Surrogate-model predictions for possibly hypothetical materials (not first-principles results).

ML-HSE gives the V_Ge defect in orthorhombic Ga5Ge2 (space group No. 61) (remark: further charges may be stable) a (0/-) acceptor level below the conduction band of 0.59 eV.
ML-r2SCAN with HSE06 band edges gives the As_Se defect in cubic RhSbSe (space group No. 198) (remark: further charges may be stable) a (0/-) acceptor level below the conduction band of 1.19 eV.
ML-HSE predicts that the N_Si defect in orthorhombic Os2Si3 (osmium sesquisilicide) (space group No. 60) (remark: further charges may be stable) has a (0/-) acceptor level below the conduction band of 0.52 eV.
ML-HSE gives the Fe_Sb defect in cubic Y3Cu3Sb4 (space group No. 220) (remark: further charges may be stable) a (0/-) acceptor level below the conduction band of 0.45 eV.